Calculated results with some random noise added

At the approximate HSE06 level, a complex of niobium on the hafnium site and scandium on the hafnium site in monoclinic HfO2 [P21/c] shows a binding energy in the neutral charge state of 3.08 eV.
At the approximate HSE06 level, a nearest-neighbor pair of interstitial H and a Sn_Si substitution in α-quartz SiO2 shows a binding energy (Fermi level at mid-gap) of 0.45 eV.
At the approximate HSE06 level, the C-on-Al substitution immediately neighbouring the Zr_Al substitutional defect in α-Al2O3 (remark: C_Al–Zr_Al(-3) has rearranged away from the named sites; the host may rearrange around C_Al–Zr_Al(-3); the host may rearrange around C_Al(-3)) shows a binding energy for C_Al(-3) + Zr_Al(0) → C_Al–Zr_Al(-3) of 3.04 eV.
According to approximate HSE06, the C_Si-O_C pair in zinc-blende SiC has a complex binding energy for total charge +2 of 0.93 eV.
According to approximate HSE06, an In_Ga substitution paired with a F_i interstitial in wurtzite GaN (remark: In_Ga–F_i(+1) is lower with its parts further apart; In_Ga–F_i can rearrange into a lower defect; the host may rearrange around In_Ga–F_i(+1); F_i can rearrange into a lower defect) has a binding energy (positive if they attract) (In_Ga(0) + F_i(+1) → In_Ga–F_i(+1)) of -0.26 eV.